ML estimates for possibly hypothetical materials (not first-principles results):

We ran ML-r2SCAN on Y16ZnAu (space group C2) and found that its formation energy is -0.09 eV/atom. When the junction between GaP and In0.5Ga0.5As0.8125P0.1875 (substrate: GaAs(110)) is calculated with ML-HSE06 + SOC (remark: this method failed a lab check), the electron barrier from the first layer into the second is -0.30 eV. We ran ML-r2SCAN on a Cd2Si2As3P(10-1) slab (space group C2, monoclinic) and found that its surface energy is 0.71 J/m2. When Mn3TaH4SeS3O20 (space group C2/c, monoclinic) is calculated with ML-HSE06, the estimated band gap is 3.97 eV.